monolayer SnS on Zr(10-10) was studied in ML-r²SCAN+rVV10, where its unrelaxed work of adhesion equals 4.87 J/m2.
RhO2 on Si(111) was studied in ML-r²SCAN with HSE06 band edges (remark: this method failed a lab check), where its Schottky barrier Φ_n equals 0.54 eV.